Estimates for ideal, clean interfaces

According to ML-r2SCAN+rVV10, C2/m Al2O3(100) on Fm-3m NaCl(110) has a separation work of 0.5 J/m^2. At the ML-r2SCAN+rVV10 level, P4/mbm Mo3B2(110) on P4/mmm NbRu(101) shows a separation work of 5.7 J/m^2. At the ML-r2SCAN+rVV10 level, Pnma Ni2Ge(001) on I41/amd YSi2(101) shows a separation work of 3.4 J/m^2. According to ML-r2SCAN+rVV10, the RuAl(110)–tungsten carbide-structured TaN(101̄0) interface (remark: this method has passed no lab check, and failed one on pairs that react) has an ideal work of separation (W_sep) of 2.86 J/m^2. According to ML-r2SCAN+rVV10, P21/m HfSe3(101) on Immm Na2PtO2(001) has a separation work of 0.46 J/m^2. At the ML-r2SCAN+rVV10 level, Im-3m Na(110) on C2/c Al2Ge2O7(110) (remark: this method failed a lab check: work of separation) shows a separation work of 2.13 J/m^2. At the ML-r2SCAN+rVV10 level, a rhombohedral MgCN₂(112̄0)/rhombohedral Ga₂O₃(011̄2) junction shows a separation work of 1.14 J/m^2. According to ML-r2SCAN+rVV10, an orthorhombic VB(010)/tetragonal Sr₂TiO₄(001) junction (remark: this method failed a lab check: work of separation) has a separation work of 1.21 J/m^2. According to ML-r2SCAN+rVV10, Fm-3m Pb(110) on I-43d Sc4C3(100) (remark: this method failed a lab check: work of separation) has a separation work of 1.55 J/m^2. At the ML-r2SCAN+rVV10 level, a tetragonal ZrH₂(101)/cubic Au(110) junction shows a separation work of 2.54 J/m^2. At the ML-r2SCAN+rVV10 level, a cubic NdHg(100)/cubic MgO(100) junction (remark: this method failed a lab check: work of separation) shows a separation work of 0.77 J/m^2. At the ML-r2SCAN+rVV10 level, Cmcm MgTi2O5(001) on Pnma Ca2Sn(100) shows a separation work of 1.3 J/m^2. At the ML-r2SCAN+rVV10 level, P6/mmm CoSn(20-21) on Fd-3m YPt2(111) shows a separation work of 2.99 J/m^2. At the ML-r2SCAN+rVV10 level, an orthorhombic Ta₅B₆(010)/cubic YNiSb(100) junction (remark: this method failed a lab check: work of separation) shows a separation work of 3.06 J/m^2. According to ML-r2SCAN+rVV10, a cubic ErMg(111)/monoclinic TaAs₂(101̄) junction has a separation work of 2.87 J/m^2. According to ML-r2SCAN+rVV10, the Rh(001)–TaN-terminated ε-TaN-structured TaN(0001) interface (remark: this method has passed no lab check, and failed one on pairs that react) has an ideal work of separation (W_sep) of 3.25 J/m^2. According to ML-r2SCAN+rVV10, a hexagonal PtSn(101̄0)/cubic SrS(100) junction (remark: this method failed a lab check: work of separation) has a separation work of 0.87 J/m^2. At the ML-r2SCAN+rVV10 level, a hexagonal TaB₂(101̄1)/hexagonal WS₂(0001) junction (remark: this method failed a lab check: work of separation) shows a separation work of 0.39 J/m^2. At the ML-r2SCAN+rVV10 level, the Zr(0001)–Li₃PO₄(010) interface (remark: this method failed a lab check: a work of adhesion's change between two substrates) shows an ideal work of separation (W_sep) of 0.95 J/m^2. According to ML-r2SCAN+rVV10, a tetragonal BaTe₃(100)/trigonal MgBr₂(0001) junction has a separation work of 0.15 J/m^2. According to ML-r2SCAN+rVV10, a W(100) [Pm3̄n]/cubic RbBr(100) junction (remark: this method failed a lab check: work of separation) has a separation work of 0.9 J/m^2. According to ML-r2SCAN+rVV10, Fm-3m Ag(111) on Pm-3m LuPd(100) has a separation work of 2.65 J/m^2. At the ML-r2SCAN+rVV10 level, a hexagonal PtSn(101̄0)/hexagonal PtSb(101̄0) junction shows a separation work of 2.16 J/m^2. According to ML-r2SCAN+rVV10, a cubic Mo₃Si(100)/tetragonal Ca₄Sb₂O(001) junction (remark: this method failed a lab check: work of separation) has a separation work of 1.99 J/m^2.